Rough figures, taken from calculations and perturbed at random.

For Se substituting for Ge or Si at the interface of Ge grown on Si₀.₂₅Ge₀.₇₅(001) (1.59 x 10^14 cm^-2) (remark: the alloy is an ordered stand-in), we find the approximate HSE E(Ge site, bulk Si₀.₂₅Ge₀.₇₅) − E(main interface site) to be about 0.09 eV.
Property: energy with respect to the main interfacial site when replacing Ge in the germanium interior; system: the Ge/Si(111) heterojunction with S on an interfacial Ge or Si site (1.95 x 10^14 cm^-2); approximate HSE value: 0.42 eV.
For a system consisting of B substituting for Ge or Si at the interface of Ge grown on Si₀.₂₅Ge₀.₇₅(001) (1.59 x 10^14 cm^-2) (remark: the alloy is an ordered stand-in), the approximate HSE dopant energy on the Ge lattice site in the second Ge atomic layer from the interface, relative to the primary interface site is 0.0 eV.
Going by approximate HSE, the dopant energy on the Ge lattice site in the second Ge atomic layer from the interface, relative to the primary interface site for Tl substituting for Ge or Si at the interface of Ge grown on Si₀.₂₅Ge₀.₇₅(001) (1.59 x 10^14 cm^-2) (remark: the alloy is an ordered stand-in) should be 0.0 eV.
Approximate HSE puts the energy with respect to the main interfacial site when replacing Ge in the germanium interior for the Si₀.₅Ge₀.₅/Ge(001) heterojunction with an interfacial Ge or Si atom replaced by Be (1.55 x 10^14 cm^-2) (remark: the alloy is an ordered stand-in) at about -0.08 eV.
For reference, the approximate HSE E(Ga site, bulk GaAs) − E(main interface site) for Mn replacing Al or Ga at the interface of AlAs grown on GaAs(001) (1.56 x 10^14 cm^-2) is 0.05 eV.
For reference, the approximate r²SCAN relative energy when substituting for N in the first Al₀.₂₅Ga₀.₇₅N atomic layer (main interface site = 0) for P_N at the Al₀.₂₅Ga₀.₇₅N/GaN(0001) interface (2.85 x 10^14 cm^-2) is about 0.1 eV.
Evaluating the energy on the Ga site in the fourth atomic layer of GaAs relative to the main interface site for Sn replacing Al or Ga at the interface of Al₀.₅Ga₀.₅As grown on GaAs(001) (1.56 x 10^14 cm^-2) with approximate r²SCAN gives about 0.1 eV.
The approximate r²SCAN data give the substitutional impurity energy in the first atomic plane of germanium, referenced to the principal interfacial site for the Si₀.₅Ge₀.₅/Ge(001) heterojunction with an interfacial Ge or Si atom replaced by Be (1.55 x 10^14 cm^-2) (remark: the alloy is an ordered stand-in) as 0.19 eV.
When In substituting for Ge at the interface between GaAs and the Ge(001) substrate (1.55 x 10^14 cm^-2) is treated with approximate r²SCAN, the energy with respect to the main interfacial site when replacing Ge in the germanium interior is about 0.70 eV.
The relative energy when substituting for Si in the first Si₀.₇₅Ge₀.₂₅ atomic layer (main interface site = 0) that approximate r²SCAN assigns to Al in place of Ge or Si at the interface of Si on Si0.75Ge0.25(001) (1.66×10¹⁴ per cm²) (remark: the alloy is an ordered stand-in) is 0.1 eV.
The table lists the approximate r²SCAN E_rel (replacing As, GaAs atomic layer 3, ref. main interface site) for P_As at the Al₀.₅Ga₀.₅As/GaAs(001) interface (1.56 x 10^14 cm^-2) as 0.0 eV.
In approximate HSE, the relative energy when substituting for Ga in the first GaN atomic layer (main interface site = 0) associated with B in place of Al or Ga at the interface of Al0.25Ga0.75N on GaN(0001) (2.85×10¹⁴ per cm²) is 0.0 eV.
